| formula | symmetry | case | method | remark | result |
|---|---|---|---|---|---|
| LaSeF(0001) grown on MoSe2(0001), coincidence cell 2 | - | - | ML-r2SCAN+rVV10 with HSE06 band edges | - | ΔEv (LaSeF relative to MoSe2) 0.51 eV |
| interface of Hg0.25Zn0.75S with In0.125Al0.875As0.9375Sb0.0625, coherently strained to (001)-oriented GaSb | - | - | ML-HSE06 with spin–orbit coupling | this method failed a lab check | ΔEv (Hg0.25Zn0.75S relative to In0.125Al0.875As0.9375Sb0.0625) -0.59 eV |
| ScPdGa3 | Pm-3m, no. 221 | - | ML-DFT-r2SCAN | - | G 50 GPa |
| MgPd(110)/MgPd(100) interface | - | - | ML-r2SCAN+rVV10 | this method failed a lab check | work of separation per unit area 2.81 J/m^2 |
| AgCuS(010)/trigonal Si3N4(10-10) interface | - | - | ML-r2SCAN+rVV10 | this method failed a lab check | work of separation per unit area 1.42 J/m^2 |
| Ti4CoZn3 | P-31m | - | ML-DFT-r2SCAN | - | plasma frequency ωp 2.04 eV |
| amorphous Si0.6Mg0.4O1.16P0.29 on 4H-SiC | - | - | ML-r2SCAN with hybrid band edges | a learned potential made the glass; this method failed a lab check | conduction-edge offset (Si0.6Mg0.4O1.16P0.29 relative to 4H-SiC) 2.19 eV |
| As2Se3 | P21/c | Cu on As's site | an ML model of the study of a defect (r2SCAN+rVV10, against HSE06's band edges) | further charges may be stable | ΔEf of the defect at midgap under optimal growth conditions for its formation 0.72 eV |